Surrogate-model predictions

Within ML-predicted HSE06, the Sb_Si-Co_i pair in diamond cubic Si [Fd-3m] (remark: shallow levels aren't counted) is found to have a ε(+2/+1) − E_V of 0.74 eV. Interstitial vanadium diffusion in HfSiO₄ [I4₁/amd] (zircon-type, charge state +5) was studied in estimated hybrid DFT (HSE06), where its migration barrier equals 1.15 eV. Vanadium (V, which isn't a vacancy) on Si's site next to vanadium (V, which isn't a vacancy) on Si's site in 4H-SiC [P63mc] was studied in surrogate HSE (remark: shallow levels aren't counted), where its transition level above valence band (-1/-2) equals 2.59 eV. The +2 state of Pd on interstitial sites in BN (zinc-blende) was studied in ML-estimated r2SCAN, where its migration energy equals 1.74 eV.